Surrogate-model predictions

Crystal & Method & Remark & Work of separation W_sep [J m-2] \\
\hline
FeNi3 (100) grown on SrGd2O4 (001) & estimated r2SCAN+rVV10 & this method failed a lab check: work of separation & 1.6 \\
cadmium (0001)/MoSi-terminated trimolybdenum silicide (001) interface & estimated r2SCAN+rVV10 & this method has passed no lab check, and failed one on pairs that react & 1.8 \\
Cmcm TaB(111) on Fm-3m Cu(111) & estimated r2SCAN+rVV10 & - & 3.7 \\
Pbcn W2C(101) on P21/m Ir4Si5(100) & estimated r2SCAN+rVV10 & - & 4.1 \\